Estimates from a network trained on simulations

Compound & Theory & Remark & Static dielectric constant \\
\hline
Al–Hf–Ta–O glass (19.7 at.% Al, 11.1 at.% Hf, 5 at.% Ta and 64.2 at.% O) & ML-r²SCAN & a learned potential made the glass & 13.3 \\
Al–Nb–Li–O glass (17 at.% Al, 14.9 at.% Nb, 3.5 at.% Li and 64.5 at.% O) & ML-r²SCAN & a learned potential made the glass & 14.0 \\
amorphous Zn74Ga26 oxide & ML-r²SCAN & a learned potential made the glass & 12.0 \\
amorphous Ti64C29Nb7 oxide & ML-r²SCAN & a learned potential made the glass & 20.1 \\
Si–Ge–Mg–O glass (26.7 at.% Si, 5.7 at.% Ge, 1.4 at.% Mg and 66.2 at.% O) & ML-r²SCAN & a learned potential made the glass & 4.28 \\
GeSbSeS glass (atomic ratio Ge:Sb:Se:S = 12:12:26:50) & ML-r²SCAN & a learned potential made the glass & 9.5 \\
Hf–Al–O–N glass (22 at.% Hf, 15.9 at.% Al, 51 at.% O and 11.2 at.% N) & ML-r²SCAN & a learned potential made the glass & 16.3 \\
Al–W–Hf–O glass (25.7 at.% Al, 7.4 at.% W, 2.1 at.% Hf and 64.9 at.% O) & ML-r²SCAN & a learned potential made the glass & 9.5 \\
W–Bi–O glass (22.3 at.% W, 4.3 at.% Bi and 73.4 at.% O) & ML-r²SCAN & a learned potential made the glass & 13.2 \\
TeSe4 glass & ML-r²SCAN & a learned potential made the glass & 13.8 \\
SiTeSe glass (atomic ratio Si:Te:Se = 32:56:12) & ML-r²SCAN & a learned potential made the glass & 10.3 \\
amorphous Ge49Cu25Te21Nb5 oxide & ML-r²SCAN & a learned potential made the glass & 10.4 \\